Please note that all values here are machine-learned estimates of the indicated method's results, not actual calculations or measurements. Some random noise has been added.

System: the Os/Ge(111) heterointerface hosting a single Mo interstitial (remark: an idealized interface); functional: ML-r2SCAN; segregation energy (energy change on moving the dopant from inside the semiconductor to its most stable interface site): -2.5 eV.
Within the ML-r2SCAN approximation, the segregation energy per dopant atom for an interstitial Nb atom located at the Si(111)/Pt boundary (remark: an idealized interface) takes the value -2.4 eV.
Estimated segregation energy (energy change on moving the dopant from inside the semiconductor to its most stable interface site) for one Se atom in place of a host Ge atom at the junction of Nb2AlC and Ge(110) (remark: an idealized interface) (ML-r2SCAN): about -2.9 eV.
Method: ML-r2SCAN; property: interfacial dopant segregation energy; structure: a substitutional Zn atom at the Si(110) face beneath a layer of NiGe (remark: an idealized interface); value: about -1.9 eV.
The ML-r2SCAN data give the interface segregation energy (referenced to the dopant inside the semiconductor, negative if the best interface site attracts it) for a single O interstitial at the buried interface of TiAl2-covered Si(111) (remark: an idealized interface) as -0.73 eV.
We consider the Ca/Si(001) interface with interstitial Fe (remark: an idealized interface), for which the ML-r2SCAN segregation energy (minimum dopant energy over interface sites minus its energy within the semiconductor) is about -1.3 eV.
The ML-r2SCAN number for the best-site segregation energy (interface minus semiconductor interior) of the Al_Ge substitutional defect sitting between the Sr5Ge3 film and the Ge(110) surface (remark: an idealized interface) is -0.4 eV.
For the segregation energy (energy change on moving the dopant from inside the semiconductor to its most stable interface site) of one Al atom in place of a host Ge atom located at the Ge(001)/YSb boundary (remark: an idealized interface), ML-r2SCAN yields -0.5 eV.
For a single Au interstitial at the Ge(111) face beneath a layer of ZrGe (remark: an idealized interface), we find the ML-r2SCAN segregation energy (best interface site versus semiconductor bulk, negative values favour pile-up) to be -1.70 eV.
According to ML-r2SCAN, the segregation energy (final minus initial energy as the dopant leaves the semiconductor interior for the best interface site) for substitutional Se on the Si site at the junction of Y5Ge3 and Si(111) (remark: an idealized interface) equals about -3.2 eV.
The short answer is that the ML-r2SCAN interfacial segregation energy (energy at the preferred interface site, taking the semiconductor interior as zero) for one Pt atom in an interstitial position sitting between the TiB2 (AlB2 type) film and the Ge(001) surface (remark: an idealized interface) is -2.7 eV.
Within ML-r2SCAN, the segregation energy (minimum dopant energy over interface sites minus its energy within the semiconductor) for TiB2 on Si(111) with a single S interstitial at the interface (remark: an idealized interface) comes to about -1.6 eV.
In the case of a single Be atom replacing Si in the interfacial region of Ag/SiGe(001) (remark: an idealized interface), the interfacial dopant segregation energy from ML-r2SCAN is about -0.6 eV.
According to ML-r2SCAN, the interfacial dopant segregation energy for C occupying one Ge site located at the Ge(111)/Ni3Si boundary (remark: an idealized interface) equals -0.7 eV.
As for amorphous Y0.8Al0.2O1.5 on Si(001) with substitutional Ge on the Si site at the interface (remark: an idealized interface; a learned potential made the glass), the best-site segregation energy (interface minus semiconductor interior) with ML-r2SCAN comes out at -0.3 eV.
